# Neural-network predictions for known or invented materials

| formula | method | remark | electron Schottky barrier [eV] |
|---|---|---|---|
| tetragonal GeO2(101) covered by Nb3Au(111) | ML-r²SCAN+rVV10 with HSE06 band edges | this method failed a lab check | 0.3 |
| hexagonal BN(0001) covered by CuAl(001) | ML-r²SCAN+rVV10 with HSE06 band edges | this method failed a lab check | 2.4 |
| As2Se3(010) covered by Cu(100) | ML-r²SCAN+rVV10 with HSE06 band edges | this method failed a lab check | 1.1 |
| I4/m Ti4O5(001) on P21/c As2Se3(010) | ML-r²SCAN+rVV10 with HSE06 band edges | this method failed a lab check | 1.0 |
| HfSiO4(101) covered by ZrSi2(010) | ML-r²SCAN+rVV10 with HSE06 band edges | this method failed a lab check | 2.6 |
| BeO(10-10) covered by tetragonal YSi2(001) | ML-r²SCAN+rVV10 with HSE06 band edges | this method failed a lab check | 4.9 |
| GaF3(0001) covered by NiAl(110) | ML-r²SCAN+rVV10 with HSE06 band edges | this method failed a lab check | 1.6 |
| Y2MoO6(110) covered by CuAu(110) | ML-r²SCAN+rVV10 with HSE06 band edges | this method failed a lab check | 0.4 |
| SiGe(110) covered by HoTl(110) | ML-r²SCAN+rVV10 with HSE06 band edges | this method failed a lab check; 4f levels left out | 0.7 |
| InGaSb2(100) [zincblende (110)] covered by hexagonal Co(0001) | ML-r²SCAN+rVV10 with HSE06 band edges | this method failed a lab check | -0.2 |
| BP(110) covered by Mo(111) | ML-r²SCAN+rVV10 with HSE06 band edges | this method failed a lab check | 1.2 |
| I4/mcm CuAl2(110) on P42/mmc PtS(110) | ML-r²SCAN+rVV10 with HSE06 band edges | this method failed a lab check | 0.6 |
| AlSb(110) covered by V3Sn(100) | ML-r²SCAN+rVV10 with HSE06 band edges | this method failed a lab check | 0.9 |
| Fd-3m LuRh2(110) on R-3m CdCl2(0001) | ML-r²SCAN+rVV10 with HSE06 band edges | this method failed a lab check | 0.3 |
| AlInN2(010) [wurtzite (10-10)] covered by Zr2Si(001) | ML-r²SCAN+rVV10 with HSE06 band edges | this method failed a lab check | 0.4 |
| CaCd2P2(0001) covered by LaTe(100) | ML-r²SCAN+rVV10 with HSE06 band edges | this method failed a lab check | 0.5 |
| ZrOS(110) covered by Cr3C2(001) | ML-r²SCAN+rVV10 with HSE06 band edges | this method failed a lab check | 0.8 |
| ScPtSb(110) covered by NbGe2(0001) | ML-r²SCAN+rVV10 with HSE06 band edges | this method failed a lab check | 0.8 |
| Y2GeO5(20-1) covered by Cu15Si4(110) | ML-r²SCAN+rVV10 with HSE06 band edges | this method failed a lab check | 1.8 |
| GaSb(110) covered by MnAl(001) | ML-r²SCAN+rVV10 with HSE06 band edges | this method failed a lab check | 0.5 |
| Pnma ZrPtGe(100) on Pn-3m SiC2N4(111) | ML-r²SCAN+rVV10 with HSE06 band edges | this method failed a lab check | 2.2 |
| Rh2S3(010) covered by Cu(110) | ML-r²SCAN+rVV10 with HSE06 band edges | this method failed a lab check | 0.5 |
| CsICl2(12-32) covered by NbO(100) | ML-r²SCAN+rVV10 with HSE06 band edges | this method failed a lab check | 1.7 |
| C2/m NbAs2(001) on P-4m2 AlInAs2(112) [zincblende (110)] | ML-r²SCAN+rVV10 with HSE06 band edges | this method failed a lab check | 0.8 |